Estimates for ideal, clean interfaces

compound	method	remark	W<sub>sep</sub> [J/m2]
F-43m BN(100) on Pna21 MgSiN2(010)	ML-predicted r²SCAN+rVV10	-	4.61
FeP<sub>2</sub>(101)/LaBO<sub>3</sub>(100)	ML-predicted r²SCAN+rVV10	-	0.97
W<sub>5</sub>Si<sub>3</sub>(101)/KLaTe<sub>2</sub>(0001)	ML-predicted r²SCAN+rVV10	this method failed a lab check: work of separation	0.36
KHoS<sub>2</sub>(0001)/MgI<sub>2</sub>(0001)	ML-predicted r²SCAN+rVV10	-	0.17